The numbers that follow are not calculations or measurements: all are machine-learned estimates of what the specified method would give. Some random noise has been added.

With ML-predicted r2SCAN, the work of separation for B-ended CuAl2-type W2B(001) coated with W(110), with F at a coverage of 0.44 ML at the boundary (remark: not checked against measurements) is 0.48 J/m2.
Note that the ML-predicted HSE06 pair binding energy for Sr substituting for Ge paired with an interstitial Au atom at nearest-neighbour distance in SiGe, ordered as zinc blende (the real alloy is random) (remark: all defects neutral) is 2.5 eV.
For the ScIn3 (relaxed from COD 1539387)/SiGe(001) interface with an extra Al atom between lattice sites (remark: an idealized interface), the interface segregation energy expected from ML-predicted r2SCAN is -2.5 eV.
System: an extra Cu atom between lattice sites at the boundary between Si(110) and a film of Cd (remark: an idealized interface); functional: ML-predicted r2SCAN; best-site segregation energy: -1.05 eV.
ML-predicted r2SCAN+rVV10 puts the work of separation for the Ir(001)/bismite-type Bi2O3(010) junction incorporating 7.5 C atoms per square nanometre (remark: this method failed a lab check: a work of adhesion's change between two substrates) at 1.1 J/m2.
Method: ML-predicted HSE06; property: cumulative binding energy; structure: a dopant-vacancy complex of composition SnBV in Ge (remark: all defects neutral); value: 0.57 eV.
For reference, the ML-predicted HSE06 defect-defect binding energy for a single Li interstitial adjacent to Ru at a site normally held by Ge in Ge (remark: all defects neutral) is about 1.35 eV.
For reference, the ML-predicted HSE06 binding energy (cost of moving the two defects far apart, all species neutral) for H substituting for O paired with the Bi_O substitutional defect at nearest-neighbour distance in TiO2 (P42/mnm) is 0.0 eV.
We report the ML-predicted HSE06 binding energy (cost of moving the two defects far apart, all species neutral) for Sb substituting for O as a nearest neighbour of an extra Fe atom between lattice sites in hexagonal La2O3 as about 4.0 eV.
Based on ML-predicted HSE06, the association energy (energy released on pairing, with all species neutral) for the Ru_i defect adjacent to one H atom in an interstitial position in HfO2 (P21/c) is estimated at 1.62 eV.
The table lists the ML-predicted HSE06 neutral-pair binding energy for the Sc-on-Ge substitution next to interstitial Pt in SiGe as 3.5 eV.
Within ML-predicted HSE06, the pair dissociation energy (energy needed to split the neutral pair into isolated neutral defects) for a pair of adjacent defects in Si comprising interstitial Nb and Be on a host lattice site comes to about 2.6 eV.
The ML-predicted HSE06 data give the neutral-pair binding energy for S at a site normally held by O with an interstitial W atom as its nearest neighbour in α-Al2O3 as -0.1 eV.
Our ML-predicted r2SCAN estimate of the segregation energy (minimum dopant energy over interface sites minus its energy within the semiconductor) for an interstitial Zr atom placed at the HfN-on-Si(111) interface (remark: an idealized interface) is -1.28 eV.
